Values estimated by a neural network for real and hypothetical materials (not calculations):

Calculations on barium molybdate [I41/a] with ML-r2SCAN yield an estimated band-gap energy of 4.55 eV.
With ML-r2SCAN, we obtain for CaIn3Ge4 [Im-3m] an estimated band-gap energy of 0.00 eV.
Calculations on amorphous Si40Ta33W27 oxide with ML-r2SCAN+rVV10 (remark: a learned potential made the glass) yield a Young's modulus of 55 GPa.
Calculations on V_{K} in K2TeSe3 [P-3] with ML-r2SCAN with HSE06 band edges (remark: further charges may be stable) yield a (1-/0) CTL above the VBM of 0.76 eV.